Surrogate-model predictions

P-4m2 CdZnTe2(001) [zincblende (100)] on Pm-3m BaSnO3(100) was studied in ML-predicted r2SCAN+rVV10, where its work of separation equals 1 J/m².

Within ML-predicted r2SCAN+rVV10, P63/mmc Ti2GaC(10-10) on P-4m2 HgCdTe2(112) [zincblende (110)] (remark: this method failed a lab check: work of separation) is found to have a work of separation of 1.14 J/m².

Within ML-predicted r2SCAN+rVV10, orthorhombic BaBr2 (100) covered by HfO2 (010) [Pbca] is found to have a work of separation of 1.24 J/m².

tetragonal AgLaOS (102) covered by tetragonal PaAs2 (001) was studied in ML-predicted r2SCAN+rVV10 (remark: this method failed a lab check: work of separation), where its work of separation equals 1.66 J/m².